Crystal	Space group	Theory	Result
NaTbO2	R-3m	ML-HSE06	optical permittivity ε_opt 3.27
Sr2TaN3	Cmc2_1	ML-r2SCAN	optical permittivity ε_opt 4.92
GeSeO	P2_1/c	ML-r2SCAN	clamped-ion permittivity ε∞ computed with the r2SCAN functional 4.58
Nd2Po5O13	I-4m2	ML-HSE06	optical permittivity ε_opt 5.42